README: all listed values are machine-learned estimates of what the stated method would give and should not be cited as calculations or measurements. Some random noise has been added.

Q: What is the ML-estimated HSE06 binding energy (energy released when two neutral defects form a neutral pair) for SiGe, ordered as zinc blende (the real alloy is random) containing a single Sb atom replacing Ge and the Ru_Si substitutional defect as nearest neighbours? A: about 1.3 eV.
When an interface holding H impurities at 1.1e15 cm⁻² between TiN(001) and lithium niobate-type LiTaO3(11-20) (remark: not checked against measurements) is treated with ML-estimated r2SCAN, the work of separation is 0.3 J/m2.
Q: What is the ML-estimated HSE06 pair binding strength (energy by which the neutral pair lies below its separate neutral constituents) for the nearest-neighbour pair of H at an interstitial site and one Li atom in place of a host In atom in In2O3? A: 3.10 eV.
Result for the Pd(111)/rock salt-type TiN(001) interface with a sheet density of 9.0e14 F atoms per cm² (remark: not checked against measurements), ML-estimated r2SCAN level, film-substrate work of separation (including relaxation, with the impurity remaining on the surface where it is more stable): about 0.4 J/m2.
Next is an interface holding 4.0e14 atoms/cm² of N between W(110) and B-type pentoxide-type Nb2O5(111) (remark: this method failed a lab check: a work of adhesion's change between two substrates), where ML-estimated r2SCAN+rVV10 puts the relaxed work of adhesion at about 1.5 J/m2.
Here the energy of segregation (dopant at the optimal interface site minus dopant in the semiconductor) for an extra Na atom between lattice sites at the interface of Ge(001) with an overlayer of Sc5Si3 (remark: an idealized interface) is given by ML-estimated r2SCAN as -1.62 eV.
For the Na interstitial at the interface between LaSe and Si(111) (remark: an idealized interface), the ML-estimated r2SCAN segregation energy (dopant energy at the best interface site minus that inside the semiconductor) is -2.9 eV.
The segregation energy per atom (most stable interface position minus a position inside the semiconductor) that ML-estimated r2SCAN assigns to an interface between Cd and Si(111) containing one P atom in place of a host Si atom (remark: an idealized interface) is -1.09 eV.
Property: interfacial dopant segregation energy; system: the Al_i defect at the buried interface of NbAl3-covered Si(001) (remark: an idealized interface); ML-estimated r2SCAN value: -1.08 eV.
What does ML-estimated HSE06 give for the neutral-state binding energy of the first-neighbour pair formed by La substituting for Si and Zr at a site normally held by Ge in SiGe (F-43m)? about 2.7 eV.
Turning to SiGe, ordered as zinc blende (the real alloy is random) with substitutional W on the Ge site sitting right next to substitutional P on the Ge site, the ML-estimated HSE06 defect-pair binding energy (all species neutral, positive for attraction) amounts to 1.2 eV.
The ML-estimated HSE06 interstitial detachment energy (cost of moving the added interstitial far from the cluster, all species neutral) for silicon containing F at an interstitial site attached to the dopant-decorated vacancy Ga3V is 3.3 eV.
If ML-estimated r2SCAN is used for the ScGe/Ge(001) interface with interstitial Cu (remark: an idealized interface), the resulting bulk-to-interface segregation energy is about -1.0 eV.
Applied to a substitutional Ru atom as a nearest neighbour of the P_Ge substitutional defect in germanium, ML-estimated HSE06 gives the neutral binding energy (referenced to the two isolated neutral defects, positive if pairing is favoured) as 1.37 eV.
